Estimated by a model fitted to DFT

crystal	case	method	remark	transition level for +3/+1 relative to the VBM [eV]
zinc-blende GaAs	I on As's site next to a vacancy of As	surrogate HSE06	shallow levels aren't counted	0.2